All values below are estimates from a machine-learned model of what the named method would give, not calculations or measurements. Some random noise has been added.

For the dopant segregation energy (best interface site relative to the semiconductor interior, negative if the interface is preferred) for the N_i defect at the Si(110) face beneath a layer of TaNi2Ga (remark: an idealized interface), the ML-predicted r2SCAN value is -1.3 eV.
The value we adopt for the ML-predicted r2SCAN best-site segregation energy (interface minus semiconductor interior) of a single O interstitial placed at the amorphous Ga0.7La0.3O1.5-on-Si(001) interface (remark: an idealized interface; a learned potential made the glass) is -0.86 eV.
For a film of Bi(0001) on WO3(-101) (monoclinic tungsten trioxide structure) with S impurities at 9.7e14 cm⁻² at the interface (remark: not checked against measurements), ML-predicted r2SCAN gives the relaxed film-substrate work of separation as about 0.1 J/m².
For the relaxed separation work for the Rh(111)/LiGaO2(010) (β-NaFeO2 structure) junction incorporating 7.5e14 H atoms per square centimetre (remark: this method failed a lab check: a work of adhesion's change between two substrates), the ML-predicted r2SCAN+rVV10 value is 1.3 J/m2.
Using ML-predicted HSE06, we find that the neutral-state binding energy for the 1NN complex of one Sc atom in place of a host Ge atom with Ag substituting for Si in SiGe (F-43m) is 1.7 eV.
System: Sn(100) bonded to zircon-type ZrSiO4(100) with F at 1.25 monolayer coverage in between (remark: this method failed a lab check: a work of adhesion's change between two substrates); functional: ML-predicted r2SCAN+rVV10; relaxed work of separation (impurity left on the energetically preferred surface): 1.2 J/m2.
ML-predicted r2SCAN predicts the work of adhesion (energy per area to part the interface into relaxed surfaces, leaving the impurity where the energy is lower) for the Rh(001)/orthorhombic perovskite-type CaTiO3(100) interface after the addition of Cl at an areal density of 6.1 nm^-2 (remark: not checked against measurements) to be 0.0 J/m2.
For SiGe, ordered as zinc blende (the real alloy is random) with the Y_Si substitutional defect sitting right next to an extra Ta atom between lattice sites, ML-predicted HSE06 gives the pairing energy (isolated neutral defects minus neutral pair, positive if bound) as 2.3 eV.
Question: For Te substituting for Si placed at the amorphous ScTaO4-on-SiGe(001) interface (remark: an idealized interface; a learned potential made the glass), what is the solute segregation energy (energy with the dopant at its preferred interface site less that with it in the semiconductor) in ML-predicted r2SCAN? Answer: -2.3 eV.
The segregation energy (negative when the best interface site is more stable than a site inside the semiconductor) for ScAg on Si(110) with a single Be atom replacing Si at the interface (remark: an idealized interface), according to ML-predicted r2SCAN, is about -1.9 eV.
